Estimates, from a fitted model

# ML-estimated Debye temperature [kelvin]; ML-estimated highest zone-centre phonon frequency [cm-1]; ML-estimated temperature of fusion [kelvin]; ML-estimated Youngs modulus [GPa]
cubic V0.14Ta0.86 (Im-3m, No. 229): 253 214 2800 170
Yb9Si3Pd12Ru: 206 279 1500 97
tetragonal YCuPO (P4/nmm, No. 129): 382 497 1800 150
VAuS4: 209 498 900 42.4
Fe0.799Cr0.051V2Se4: 263 307 1300 92
DyHoNi5ErTbCe: 210 232 1200 74
CuRh2Se3.84Te0.16: 195 266 1200 64
YV6Pb0.6Sn5.4: 385 320 1600 183